These calculated values have been blurred a little, so none is exact.

Method: approximate r2SCAN+rVV10 with HSE06 band edges; property: valence offset (film less substrate); structure: the Pbcn Rh₂S₃(001)/R3̄m B₆P(101̄1) heterojunction; value: about 0.95 eV.
The approximate DFT-HSE06 functional places the transition level above valence band (-1/-2) for La on Zr's site next to a vacancy of O in monoclinic ZrO2 (P21/c) at about 5.19 eV.
The predicted hole barrier from the first layer into the second for the Al₀.₃₁₂₅Ga₀.₆₈₇₅N/Al₀.₅Ga₀.₅N heterojunction (substrate: GaN(0001)) (remark: this method failed a lab check: barrier for holes), using approximate HSE06 + spin-orbit coupling, is about 0.4 eV.
Evaluating the upper bound on the migration barrier (in all three dimensions) for fluorine diffusing interstitially in monoclinic Al₂O₃ (C2/m, monoclinic, θ-phase, q=-1) with approximate DFT-r2SCAN gives 2.29 eV.
For a system consisting of the Si/Si₀.₇₅Ge₀.₂₅(001) heterostructure with Te replacing an interfacial Ge or Si atom (impurity sheet density 1.66×10¹⁴ cm⁻²) (remark: the alloy is an ordered stand-in), the approximate DFT-HSE06 segregation energy (from the interior of Si) is about -0.03 eV.
In the case of hafnium replacing zirconium neighboring silicon replacing zirconium in monoclinic ZrO₂ (P2₁/c, monoclinic), the transition level above valence band (+1/0) from approximate PBE0 is 1.12 eV.
In the case of the Hg₀.₁₈₇₅Mg₀.₈₁₂₅S/Cd₀.₁₂₅Mg₀.₈₇₅S heterojunction (substrate: GaAs(001)), the electron barrier from the first layer into the second from approximate HSE06 + spin-orbit coupling is about 0.68 eV.
